Output of a DFT surrogate for real and hypothetical materials

| Formula | Symmetry | Theory | Result |
|---|---|---|---|
| cubic AlCrGeNb | F-43m | ML-r2SCAN, quasi-harmonic to first order | r2SCAN-calculated average linear thermal expansivity at T = 300 K 12.0 ×10⁻⁶ K⁻¹ |
| orthorhombic Ga6Mn2Tm3 | Pmmn | ML-r2SCAN, quasi-harmonic to first order | r2SCAN-calculated average linear thermal expansivity at T = 300 K 14.1 ×10⁻⁶ K⁻¹ |
| trigonal B2GdO5ScSe5Si2 | P3_1 | ML-r2SCAN, quasi-harmonic to first order | r2SCAN-calculated average linear thermal expansivity at T = 300 K 7.6 ×10⁻⁶ K⁻¹ |
| orthorhombic CoNi6Sn8Ta | C222_1 | ML-r2SCAN meta-GGA | α_V/3 at 300 K 12.1 ×10⁻⁶ K⁻¹ |
| tetragonal GaMg2RhSr | P4/mmm | ML-r2SCAN, quasi-harmonic to first order | r2SCAN-calculated average linear thermal expansivity at T = 300 K 11.8 ×10⁻⁶ K⁻¹ |
| BaMg2Co12Ni9 | Cmc21 | ML-r2SCAN meta-GGA | α_V/3 at 300 K 12.6 ×10⁻⁶ K⁻¹ |
| tetragonal FeMoV4 | P4/mmm | ML-r2SCAN, quasi-harmonic to first order | r2SCAN-calculated average linear thermal expansivity at T = 300 K 7.7 ×10⁻⁶ K⁻¹ |
| tetragonal Cd9O6S12W4 | P4_3 | ML-r2SCAN+rVV10 | α_V/3 at 300 K 5.6 ×10⁻⁶ K⁻¹ |
| hexagonal Pu2S | P6_3/mmc | ML-r2SCAN meta-GGA | α_V/3 at 300 K 13.5 ×10⁻⁶ K⁻¹ |
| cubic NiTa3 | Pm-3n | ML-r2SCAN, quasi-harmonic to first order | r2SCAN-calculated average linear thermal expansivity at T = 300 K 6.5 ×10⁻⁶ K⁻¹ |
| orthorhombic BGaO4Sr | I2_12_12_1 | ML-r2SCAN, quasi-harmonic to first order | r2SCAN-calculated average linear thermal expansivity at T = 300 K 7.1 ×10⁻⁶ K⁻¹ |
| orthorhombic BrLa3O4 | Cmcm | ML-r2SCAN meta-GGA | α_V/3 at 300 K 9.2 ×10⁻⁶ K⁻¹ |
| monoclinic Ge2IrSi2 | C2/m | ML-r2SCAN, quasi-harmonic to first order | r2SCAN-calculated average linear thermal expansivity at T = 300 K 7.7 ×10⁻⁶ K⁻¹ |
| cubic La4O19Rh6 | I23 | ML-r2SCAN, quasi-harmonic to first order | r2SCAN-calculated average linear thermal expansivity at T = 300 K 8.1 ×10⁻⁶ K⁻¹ |
| monoclinic Ca2O6OsSc | P2_1/c | ML-r2SCAN meta-GGA | α_V/3 at 300 K 7.2 ×10⁻⁶ K⁻¹ |
| tetragonal Hf3Si2 | P4/mbm | ML-r2SCAN meta-GGA | α_V/3 at 300 K 7.0 ×10⁻⁶ K⁻¹ |
| cubic GaGeMn3V3 | Ia-3 | ML-r2SCAN, quasi-harmonic to first order | r2SCAN-calculated average linear thermal expansivity at T = 300 K 13.3 ×10⁻⁶ K⁻¹ |
| trigonal Hf6N9Sr2 | P-31m | ML-r2SCAN meta-GGA | α_V/3 at 300 K 7.7 ×10⁻⁶ K⁻¹ |
| rhombohedral CeO6PbRa2 | R-3 | ML-r2SCAN, quasi-harmonic to first order | r2SCAN-calculated average linear thermal expansivity at T = 300 K 9.3 ×10⁻⁶ K⁻¹ |
| tetragonal Cu2Mg4Zn | I4/mmm | ML-r2SCAN, quasi-harmonic to first order | r2SCAN-calculated average linear thermal expansivity at T = 300 K 19.2 ×10⁻⁶ K⁻¹ |
| orthorhombic Co2Fe2Ge2Hf3Ni4Si4 | Pmmn | ML-r2SCAN, quasi-harmonic to first order | r2SCAN-calculated average linear thermal expansivity at T = 300 K 9.0 ×10⁻⁶ K⁻¹ |
| LaPrTe2 | R-3m | ML-r2SCAN, quasi-harmonic to first order | r2SCAN-calculated average linear thermal expansivity at T = 300 K 11.9 ×10⁻⁶ K⁻¹ |
| monoclinic Cr3O12Y2 | Pm | ML-r2SCAN, quasi-harmonic to first order | r2SCAN-calculated average linear thermal expansivity at T = 300 K 8.3 ×10⁻⁶ K⁻¹ |
| trigonal AlB4Be | P-3m1 | ML-r2SCAN meta-GGA | α_V/3 at 300 K 8.8 ×10⁻⁶ K⁻¹ |
| tetragonal La2Mg5Sc3 | P4/nmm | ML-r2SCAN, quasi-harmonic to first order | r2SCAN-calculated average linear thermal expansivity at T = 300 K 14.0 ×10⁻⁶ K⁻¹ |
| Dy10Cu6Sn3S17 | P1 | ML-r2SCAN meta-GGA | α_V/3 at 300 K 12.1 ×10⁻⁶ K⁻¹ |
| triclinic As4CdRb2Zn4 | P1 | ML-r2SCAN+rVV10 | α_V/3 at 300 K 17.3 ×10⁻⁶ K⁻¹ |
| monoclinic CaO3Pt | P2_1/c | ML-r2SCAN, quasi-harmonic to first order | r2SCAN-calculated average linear thermal expansivity at T = 300 K 7.0 ×10⁻⁶ K⁻¹ |
| trigonal IrOs11Te12 | P3 | ML-r2SCAN, quasi-harmonic to first order | r2SCAN-calculated average linear thermal expansivity at T = 300 K 6.8 ×10⁻⁶ K⁻¹ |
| tetragonal Be2Cs2P6Si3 | I-42m | ML-r2SCAN meta-GGA | α_V/3 at 300 K 11.4 ×10⁻⁶ K⁻¹ |
| monoclinic Be8MgP6 | C2/c | ML-r2SCAN+rVV10 | α_V/3 at 300 K 11.2 ×10⁻⁶ K⁻¹ |
| rhombohedral Fe9LaZn2 | R-3m | ML-r2SCAN, quasi-harmonic to first order | r2SCAN-calculated average linear thermal expansivity at T = 300 K 13.6 ×10⁻⁶ K⁻¹ |